NiAl(110)/α-cristobalite-structured SiO2(101) interface by ML-r2SCAN+rVV10 with HSE06 band edges => electron injection barrier 3.9 eV
Co(0001) on BN(110) (zinc blende structure) by ML-r2SCAN+rVV10 with HSE06 band edges => electron injection barrier 3.0 eV
Ru(0001)/SrSnO3(001) interface by ML-r2SCAN+rVV10 with HSE06 band edges => electron injection barrier 0.3 eV
Pt(001)/WO3(010) interface by ML-r2SCAN+rVV10 with HSE06 band edges => electron injection barrier 0.1 eV
Rh(111)/CdF2(111) interface by ML-r2SCAN+rVV10 with HSE06 band edges => electron injection barrier 0.8 eV
CuPd(110) on Y2SiO5(001) (X2 oxyorthosilicate structure) by ML-r2SCAN+rVV10 with HSE06 band edges => electron injection barrier 3.8 eV
Au(111)/La-terminated La2SiO5(010) interface by ML-r2SCAN+rVV10 with HSE06 band edges => electron injection barrier 3.4 eV
Ir(111) on Sc2Si2O7(111) (thortveitite structure) by ML-r2SCAN+rVV10 with HSE06 band edges => electron injection barrier 2.7 eV
CuPd(110)/corundum-structured Al2O3(11−20) interface by ML-r2SCAN+rVV10 with HSE06 band edges => electron injection barrier 3.6 eV
Pb(001)/Ta2O5(110) interface by ML-r2SCAN+rVV10 with HSE06 band edges => electron injection barrier 1.8 eV
Ir(111)/Ta2O5(110) interface by ML-r2SCAN+rVV10 with HSE06 band edges => electron injection barrier 2.3 eV
Sn(100) on SiC(110) (zinc blende structure) by ML-r2SCAN+rVV10 with HSE06 band edges => electron injection barrier 0.5 eV
NiAl(110) on MgGa2O4(001) (spinel structure) by ML-r2SCAN+rVV10 with HSE06 band edges => electron injection barrier 1.3 eV
Pd(111)/HfSiO4(101) interface by ML-r2SCAN+rVV10 with HSE06 band edges => electron injection barrier 4.5 eV
Rh(111)/YAlO3(100) interface by ML-r2SCAN+rVV10 with HSE06 band edges => electron injection barrier 3.7 eV
Li(110)/SrMoO4(001) interface by ML-r2SCAN+rVV10 with HSE06 band edges => electron injection barrier 0.4 eV